Estimates for ideal, clean interfaces

## hexagonal YCu5(0001)/orthorhombic NiSi(001) interface
surrogate r2SCAN+rVV10 results
work of separation: 3.23 J/m²

## I4/mmm NbPd3(112) on P3221 SiO2(10-10)
surrogate r2SCAN+rVV10 results
remark: this method failed a lab check: work of separation
work of separation: 3.19 J/m²

## Ti2N(111)–Re(0001) interface
surrogate r2SCAN+rVV10 results
remark: this method has passed no lab check, and failed one on pairs that react
work of separation: 3.95 J/m²

## Fd-3m Bi2Ru2O7(100) on Pnma NiSi(001)
surrogate r2SCAN+rVV10 results
work of separation: 3 J/m²